# Approximate values from a learned model for materials that may not exist (not calculations)

Within ML-r2SCAN, a single C ↔ As site swap in As1 C1 Ti3 (#25) (charge: 0) is found to have a close anti-site pair energy of 3.11 eV. Within ML-r2SCAN, a single Zn ↔ Be site swap in zinc beryllium oxide (ZnBe31O32) (#12) (charge: 0) is found to have a close anti-site pair energy of -0.03 eV.